compound & space group & theory & static ε$_{r}$ \\
\hline
V$_{3}$CoGe$_{2}$S$_{7}$ & P4/mmm & ML-r2SCANh & 20.5 \\
RbC$_{2}$AsH$_{6}$S$_{2}$ & C2/c & ML-r²SCAN & 4.75 \\
magnesium hexafluorogermanate & Fm$\bar{3}$m & ML-r2SCAN and HSE06 & 4.48 \\
C$_{4}$H$_{3}$BrN$_{2}$ & P2$_{1}$/c & ML-r2SCANh & 4.03 \\
NaPrTiO4 & P4/nmm & ML-r²SCAN & 24.9 \\
Cs$_{3}$In$_{9}$AsP$_{3}$Pt$_{2}$ & P$\bar{1}$ & ML-r2SCANh & 16.7 \\
Ge$_{2}$Ta$_{2}$O$_{8}$(SO$_{4}$) & Cc & ML-r²SCAN & 11.1 \\
thallium tetrachlorozincate & P2$_{1}$/m & ML-r2SCAN and r2SCAN+rVV10 & 14.8 \\
NdMg$_{2}$Al$_{5}$B$_{2}$O$_{14}$ & R$\bar{3}$ & ML-HSE & 12.9 \\
WTcSeS3 & P-6m2 & ML-r2SCAN and r2SCAN+rVV10 & 11.9 \\
RbLiAg$_{2}$N$_{4}$O$_{8}$ & I$\bar{4}$3m & ML-r²SCAN & 7.2 \\
Mn$_{2}$IrS$_{6}$ & P1 & ML-r2SCAN and r2SCAN+rVV10 & 18.4 \\
CaBiAlO$_{4}$ & Cmcm & ML-r²SCAN & 26.4 \\
Cs$_{3}$K$_{6}$V$_{3}$SiGe$_{2}$O$_{24}$ & P$\bar{1}$ & ML-r²SCAN & 7.4 \\
Mg$_{5}$Mo$_{4}$Tc$_{2}$O$_{24}$ & P$\bar{1}$ & ML-r²SCAN & 6.21 \\
La2ZnO4 & I4/mmm & ML-r²SCAN & 50.0 \\
Ra$_{2}$SiS$_{4}$ & P2$_{1}$/m & ML-r2SCAN and r2SCAN+rVV10 & 10.5 \\
C$_{12}$H$_{14}$ZnIn$_{4}$O$_{5}$ & C2 & ML-r2SCAN+rVV10 and HSE06 & 5.17 \\
BaZnGeS$_{4}$ & P3$_{1}$ & ML-r2SCAN+rVV10 & 9.5 \\
tungsten manganese oxide WMnO4 & No. 65 & ML-r2SCAN+U and HSE06 & 34.9 \\
Rb$_{6}$Ca$_{2}$Be$_{3}$F$_{16}$ & Pmmm & ML-r2SCAN+U and HSE06 & 6.8 \\
PuVCl5 & P21/m & ML-r2SCAN+U+rVV10 and HSE06 & 7.2 \\
lanthanum niobate & P6$_{2}$22 & ML-r2SCAN0 & 13.0 \\
gadolinium zirconate pyrochlore & - & ML-r2SCAN and HSE06 & 39.9 \\